Formula	Space group	Case	Theory	Remark	Result
Ca2Sn2AsPN2	P-42m	-	ML-HSE06	-	predicted band gap 0.86 eV
ordered Hg0.25Mg0.75Se	P-4m2	Cu_i, Δμ at the growth limit of lowest defect ΔHf	ML-r²SCAN+rVV10 with HSE06 band edges	further charges may be stable	formation energy with Fermi level in mid gap 0.67 eV
Ga2B4As2N2H16Se7	C2/c	-	ML-r²SCAN+rVV10	-	predicted band gap 2.53 eV
CsRh(SO4)2	Pm	-	ML-r2SCAN	-	mean electron mass 3.0 m_e
RuOs2Zn6(100) slab	Pbca	-	ML-r²SCAN+rVV10	-	surface energy 1.74 J/m2
a-Ga0.9P0.1O1.5 on a 4H-SiC substrate	-	-	ML-r²SCAN with hybrid band edges	a learned potential made the glass; this method failed a lab check	electron barrier -0.62 eV
Ca2CrV3O11	P-1	-	ML-r²SCAN+U	-	energy of formation -2.73 eV/atom
xenon(100) on top of silicon disulfide (010)	-	-	ML-r²SCAN+rVV10	this method failed a lab check	work of separation 0.12 J/m²